Estimated by a model fitted to DFT

| compound | space group | system | functional | remark | result |
|---|---|---|---|---|---|
| zinc-blende GaAs | - | Mg incorporated on the Ga sublattice complexed with Cu incorporated on the Ga sublattice | ML-predicted HSE06 hybrid DFT | shallow levels aren't counted | (0/−) defect level above the top of the valence band 0.09 eV |
| wurtzite AlN | - | Mo incorporated on the Al sublattice complexed with Ga incorporated on the Al sublattice | ML-estimated HSE06 hybrid DFT | shallow levels aren't counted | (3+/2+) defect level above the top of the valence band 0.97 eV |
| wurtzite GaN | P63mc | Ta incorporated on the Ga sublattice complexed with Si incorporated on the Ga sublattice | ML-HSE06 hybrid DFT | shallow levels aren't counted | (2+/+) defect level above the top of the valence band 2.5 eV |
| β-Ga2O3 | C2/m | Mo on Ga's site next to Sr on Ga's site | estimated HSE06 hybrid DFT | shallow levels aren't counted | (0/−) defect level above the top of the valence band 3.59 eV |